Properties predicted by machine learning for possibly hypothetical materials:

ML-r²SCAN+rVV10 gives a film of cubic MgPd(110) on orthorhombic Sc₂S₃(001) (remark: this method failed a lab check) a W_sep of 1.10 J/m2. ML-r2SCAN meta-GGA gives PbO–SiO₂–Al₂O₃–Ga₂O₃ glass (76.1 mol% PbO, 15.2 mol% SiO₂, 4.3 mol% Al₂O₃, 4.3 mol% Ga₂O₃) (remark: a learned potential made the glass) a total dielectric constant (electronic + ionic) of 16.8. ML-r²SCAN+U predicts that V₇Mg₃₂NiO₄₀ (P4/m, tetragonal) has a modulus of elasticity in shear of 128 GPa. ML-HSE06 + SOC gives the junction between Si₀.₉₆₈₇₅Ge₀.₀₃₁₂₅ and In₀.₁₈₇₅Al₀.₈₁₂₅P, (001) orientation, at the in-plane lattice constant of GaAs (remark: this method failed a lab check) a ΔEv (first layer relative to the second layer) of 0.69 eV. ML-r2SCAN meta-GGA gives SnTi₂Al₂GeSiO₁₃ (P3, trigonal) a modulus of elasticity in shear of 82 GPa. ML-r2SCAN meta-GGA gives an amorphous SiO₂/HfO₂ stack with an oxide layer whose cations are 50% beryllium and 50% cerium (remark: a learned potential made the glass; this method failed a lab check; the HfO2 is largely crystalline) a threshold voltage shift ΔVth of -0.318 V. ML-r²SCAN+rVV10 predicts that the NiSi₂(110)/ML GaSe junction has an ideal work of separation (unrelaxed) of 0.33 J/m2. ML-r²SCAN+rVV10 with HSE06 band edges predicts that cubic BN(110) deposited on cubic ZnSe(110) has a ΔEv (film relative to the substrate) of -1.69 eV. ML-r2SCAN meta-GGA predicts that W2Ni3Si (R-3m) has an estimated bandgap energy of 0.00 eV. ML-r²SCAN+rVV10 gives a film of orthorhombic PdS₂(001) on ε-GaSe(0001) (remark: this method failed a lab check) a W_sep of 0.30 J/m2. ML-HSE06, on the structure from r²SCAN+U gives Sr2Mn(OH)6 (P21/c) an ion-clamped dielectric constant of 2.83. ML-r²SCAN+U gives MgNi₄O₅ (R3̄m, rhombohedral) an enthalpy of formation of -1.61 eV per atom.